Every entry in this file is a machine-learned estimate of what the listed functional would return, not a calculated or measured result. Some random noise has been added.

The interstitial-to-cluster binding energy that ML-HSE06 assigns to diamond-cubic germanium (Fd-3m) containing the Ru_i defect attached to a vacancy decorated with one S on adjacent substitutional sites (remark: all defects neutral) is about 3.4 eV.
We report the ML-r²SCAN+rVV10 relaxed adhesion energy (work per area to split the interface, minimized over which surface keeps the impurity) for HfO2(101) (tetragonal zirconia type) coated with Ag(111), with Cl at an areal density of 8.9 nm^-2 at the boundary (remark: this method failed a lab check: a work of adhesion's change between two substrates) as 0.6 J/m².
Based on ML-r²SCAN, the segregation energy (best interface site versus semiconductor bulk, negative values favour pile-up) for an extra Sc atom between lattice sites at the Li/Si(111) interface (remark: an idealized interface) is estimated at -0.81 eV.
In the case of Ta in an interstitial position next to a substitutional Ni atom in silicon-I, the binding energy (neutral defects, isolated defects minus complex) from ML-HSE06 is about 2.38 eV.
The ML-HSE06 functional places the total binding energy (neutral cluster relative to all its separate neutral parts, positive if bound) for the vacancy-centred Te2C2V cluster in diamond-cubic Ge (Fd-3m) at about 5.6 eV.
The ML-HSE06 value of the binding energy of the complex (neutral defects, energy released on pairing) for a pair made of Br replacing Si and Cr at an interstitial site in zinc blende SiGe (F-43m, no. 216, ordered mixed crystal) is 1.4 eV.
This section concerns an extra Al atom between lattice sites where Mo3Ge meets Ge(110) (remark: an idealized interface), whose segregation energy per dopant atom in ML-r²SCAN is about -3.4 eV.
ML-r²SCAN puts the separation energy per unit area (after relaxation, impurity kept on the side that minimizes the energy) for CuAu(101)/Hf-terminated aluminium diboride-structured HfB2(0001) with F impurities at 7.8e14 cm⁻² between film and substrate (remark: not checked against measurements) at 0.9 J/m².
If you need the relaxed separation work (lower of the values for leaving the impurity on the film or on the substrate) for the Mo(110)/bixbyite-structured Sc2O3(110) interface with 2.9 F atoms per square nanometre (remark: not checked against measurements), ML-r²SCAN gives 1.4 J/m².
The ML-r²SCAN functional places the minimum segregation energy (interface minus semiconductor interior, at the most favourable site) for an extra Na atom between lattice sites in the interfacial region of Yb3Ge5/Si(111) (remark: an idealized interface) at -0.19 eV.
For interstitial vanadium at the interface that SiGe(100) forms with Os (remark: an idealized interface), the interface segregation energy expected from ML-r²SCAN is -2.66 eV.
